Predictions of a model fitted to DFT for real and hypothetical materials (not first-principles results):

[ML-HSE06 + spin-orbit coupling] ZnxCd1−xSe (x = 0.1875)/In0.625Al0.375P0.6875Sb0.3125 heterojunction, (001) orientation, at the in-plane lattice constant of InP (remark: this method failed a lab check): valence band discontinuity ΔEv (positive if higher in Zn0.1875Cd0.8125Se) = -0.83 eV
[ML-r2SCAN] cubic CsTaO3 (100): ionisation energy = 3.96 eV
[ML-r2SCAN] GeNb4Se8 (Imm2), (110) surface: surface energy γ = 0.34 J/m2
[ML-r²SCAN with HSE06 band edges] film of NbC on GaN(000-1) (remark: this method failed a lab check): electron Schottky barrier = 0.95 eV
[an ML model of a learned potential] a-Ta–As–Te–S (19 at.% Ta, 34 at.% As, 25 at.% Te and 22 at.% S): density = 5.02 g/cm³
[ML-r2SCAN] BN (F-43m), Ge on B's site (remark: further charges may be stable): (0/+1) charge transition level above the VBM = 4.98 eV
[ML-HSE06] SrCr2O4 (#141): static dielectric constant ε0 = 10.8
[ML-r2SCAN] Ba3Co2O7 (107) (#139): surface energy γ = 0.63 J/m2
[ML-r²SCAN+rVV10] B10H16F2Br4O8 (P1): electron effective mass m* = 1.58 m_e
[ML-DD-RSH-CAM] Nb3Sb2Te5 (#217), N on the Te site (remark: further charges may be stable): (0/+1) charge transition level above the VBM = 0.41 eV
[ML-r²SCAN+U+rVV10] ScCrGa4Fe2F23 (#8): bulk elastic modulus = 54 GPa
[ML-r²SCAN+rVV10] Cs4KI5 (I4/mmm): hole effective mass = 2.61 m_e
[ML-r²SCAN with HSE06 band edges] BaZnF4 (#88), antisite Zn on the Ba sublattice, at the chemical potential limit most favorable to the defect (remark: further charges may be stable): midgap formation energy = 1.23 eV
[ML-HSE06] Y6ScGaO12 (P-1): electronic contribution to the dielectric constant = 3.66
[ML-r2SCAN] Pt (Fm-3m), dilute P solute: solution energy E_sol (elemental solute reference) = 0.37 eV
[ML-r2SCAN] amorphous silicon titanium oxide (Ti/(Si+Ti) = 0.32) (remark: a learned potential made the glass): static relative permittivity = 6.37
[ML-r2SCAN] Bi2GeO5 (#36), neutral Ge monovacancy, in the germanium-rich limit: defect formation energy = 7.31 eV
[ML-HSE06] ordered Mg0.4Hg0.2Zn0.4Se (#36): estimated energy gap = 2.17 eV
[ML-r²SCAN+rVV10] Ag7CuBr8 (F-43m): shear modulus of elasticity = 4.30 GPa
[ML-HSE06 + spin-orbit coupling] ZnSe1−xTex (x = 0.9375)/AlAs1−xSbx (x = 0.6875) heterojunction, (110) orientation, at the in-plane lattice constant of GaSb (remark: this method failed a lab check): conduction band discontinuity ΔEc (positive if higher in AlAs0.3125Sb0.6875) = -0.05 eV
[ML-r2SCAN] Dy5Ge3C (#5) (remark: 4f levels left out): estimated energy gap = 0.00 eV
[ML-r²SCAN+U] KUAl2CrO8 (#2): estimated energy gap = 1.77 eV
[ML-HSE06] LaCu9Zn3 (#12): estimated energy gap = 0.00 eV
[ML-r²SCAN+rVV10 with HSE06 band edges] Pm-3m LuPd(111) on P-4m2 InGaAs2(100) [zincblende (110)] (remark: this method failed a lab check): electron Schottky barrier = 0.07 eV